{"compound": "BL HfNCl (SG #59)", "method": "ML-r2SCAN+rVV10", "remark": "this method failed a lab check", "work of separation W_sep [J/m2]": 0.251}
{"compound": "C6H14N4O6", "space_group": "P2_1/c, monoclinic", "system": "vacant O site (Va_O), at the chemical potential limit most favorable to the defect", "method": "ML-r2SCAN with HSE06 band edges", "remark": "further charges may be stable", "formation energy (E_F = E_g/2) [eV]": 0.82}
{"compound": "Ba2ZnS3", "space_group": "Pnma", "system": "Zn migration by the interstitial mechanism, charge: 2, path: the easiest", "method": "ML-r2SCAN on a learned potential's paths", "migration energy ΔE_m [eV]": 0.67}
{"compound": "Ta5B6 (111) covered by CsCl (100)", "method": "ML-r2SCAN+rVV10", "remark": "this method failed a lab check", "W_sep [J/m2]": 0.66}
{"compound": "Cu4GaNb", "space_group": "F-43m, cubic", "system": "(210) surface", "method": "ML-DFT-r2SCAN", "E_surf [J/m2]": 1.80}
{"compound": "Sn2Te4Ir2Os", "space_group": "Pnnm", "method": "ML-r2SCAN+rVV10", "compression modulus [GPa]": 121}
{"compound": "Cs3PbNp3S8", "space_group": "R-3m", "system": "(10-11) surface", "method": "ML-r2SCAN+rVV10", "workfunction [eV]": 3.58}
{"compound": "amorphous Si0.51Mg0.38Ti0.11O1.08N0.36", "method": "ML-DFT-HSE06", "remark": "a learned potential made the glass", "estimated gap with tail states [eV]": 3.50}
{"compound": "Rh (110)–ML phosphorene interface", "method": "ML-r2SCAN+rVV10 with HSE06 band edges", "remark": "this method failed a lab check", "Schottky barrier to the conduction band [eV]": 0.62}
{"compound": "Ti0.8Y0.2O1.9 deposited on InGaP2", "method": "ML-r2SCAN with hybrid band edges", "remark": "a learned potential made the glass; this method failed a lab check", "conduction band offset of the insulator with respect to the semiconductor [eV]": 0.78}
{"compound": "FO7Ta2Y", "space_group": "Cmmm, orthorhombic", "method": "ML-DFT-r2SCAN", "remark": "without LO-TO splitting", "maximum zone-center phonon frequency (no LO-TO splitting) [cm⁻¹]": 965}
{"compound": "O6Tl2W", "space_group": "P4_2/mnm, tetragonal", "system": "W-on-Tl antisite defect (W_Tl)", "method": "ML-r2SCAN with HSE06 band edges", "remark": "further charges may be stable", "(-/0) thermodynamic transition level above the valence band edge [eV]": 2.19}
{"compound": "Cr5Nb2O20Ta3", "space_group": "P-1, triclinic", "system": "(111) surface", "method": "ML-DFT-r2SCAN", "E_surf [J/m2]": 1.27}
{"compound": "C2TlW3", "space_group": "P6_3/mmc, hexagonal", "method": "ML-DFT-HSE06", "estimated E_gap [eV]": 0.00}
{"compound": "O3STa3", "space_group": "P2_1/m, monoclinic", "system": "neutral vacant O site (Va_O), O-rich chemical potentials", "method": "ML-DFT-r2SCAN", "E_form [eV]": 5.21}
{"compound": "In0.4375Ga0.5625As0.1875Sb0.8125/Hg0.0625Mg0.9375Se on Zn0.5625Cd0.4375Se(001)", "method": "ML-HSE06 + spin-orbit coupling", "remark": "this method failed a lab check", "conduction band offset of the second layer with respect to the first layer [eV]": 0.24}
{"compound": "Ba-doped Pd at 600 K", "method": "ML-DFT-r2SCAN", "free energy of grain boundary segregation [eV]": -1.44}
{"compound": "ZrZn", "space_group": "Cmcm", "system": "(111) surface", "method": "ML-DFT-r2SCAN", "workfunction [eV]": 4.08}
{"compound": "KGdO2", "space_group": "R-3m", "system": "at 300 K", "method": "ML-DFT-r2SCAN", "isotope-pure lattice thermal conductivity (LTC) [W/(m·K)]": 7.6}
{"compound": "B4BiCl20Cr3", "space_group": "C2, monoclinic", "method": "ML-r2SCAN+U", "modulus of elasticity in shear [GPa]": 5.4}
{"compound": "Ba2YAg5S6", "space_group": "C2/m", "method": "ML-DFT-r2SCAN", "remark": "without LO-TO splitting", "maximum zone-center phonon frequency (no LO-TO splitting) [cm⁻¹]": 329}
{"compound": "BW4", "space_group": "C2/m, monoclinic", "system": "(10-1) surface", "method": "an ML model of the study of adsorption in HSE06 (starting from r2SCAN's structures)", "H adsorption energy (HSE06) [eV]": -1.06}
{"compound": "Al3Sc(111) on ZrO2(100) (polar orthorhombic hafnia structure)", "method": "ML-r2SCAN+rVV10 with HSE06 band edges", "Schottky barrier to the conduction band [eV]": 1.16}
{"compound": "Ti (11-20)–ML WSe2 interface", "method": "ML-r2SCAN+rVV10 with HSE06 band edges", "remark": "this method failed a lab check", "Schottky barrier to the conduction band [eV]": 0.69}
{"compound": "CaHfO3", "space_group": "I4/mcm, tetragonal", "system": "(100) surface", "method": "ML-DFT-r2SCAN", "E_vac − E_VBM [eV]": 6.21}
{"compound": "ScCo on InP(001)", "method": "ML-DFT-r2SCAN", "interface energy per unit area [J/m2]": -0.55}
{"compound": "Fddd Ag2SO4(111) on F-43m AlP(110)", "method": "ML-r2SCAN+rVV10 with HSE06 band edges", "valence band offset of the film with respect to the substrate [eV]": -1.62}
{"compound": "O4PoTi", "space_group": "Pc, monoclinic", "system": "(010) surface", "method": "ML-r2SCAN+U", "E_vac − E_VBM [eV]": 6.89}
{"compound": "TaN (11-20) [P-6m2] covered by MgSc2S4 (110)", "method": "ML-r2SCAN+rVV10", "remark": "this method failed a lab check", "W_sep [J/m2]": 1.88}
{"compound": "Zr0.9Hf0.1O2 deposited on Ge", "method": "ML-r2SCAN with hybrid band edges", "remark": "a learned potential made the glass; this method failed a lab check", "conduction band offset of the insulator with respect to the semiconductor [eV]": 2.14}
{"compound": "amorphous (Al2O3)0.6(La2O3)0.31(Ta2O5)0.09", "method": "ML-r2SCAN+rVV10", "remark": "a learned potential made the glass", "mass density [g cm⁻³]": 4.92}
{"compound": "amorphous Zn49Ge27Al16In8 oxide", "method": "ML-r2SCAN+rVV10", "remark": "a learned potential made the glass", "tensile modulus [GPa]": 92}